# A fitted model's guesses for materials that may not exist

With ML-r2SCAN+rVV10 with HSE06 band edges, we obtain for Mo(110) on a BP(110) substrate (remark: this method failed a lab check) an n-type SBH of 1.07 eV.

With an ML model of a dielectric-dependent hybrid+SOC, we obtain for the junction between LaAl0.25Sc0.75O3 and BaSnO3 on a (001) BaTiO3 substrate (remark: this method failed a lab check) a valence band discontinuity ΔEv (positive if higher in LaAl0.25Sc0.75O3) of 0.66 eV.

Calculations on a (105)-oriented Ag2Te3 surface (space group Immm) with ML-r2SCAN+rVV10 yield a vacuum work function of 4.88 eV.

With ML-r2SCAN+rVV10 with HSE06 band edges, we obtain for Ca3WO6(001) covered by PbClF(001) a valence band discontinuity ΔEv (positive if higher in PbClF) of 0.25 eV.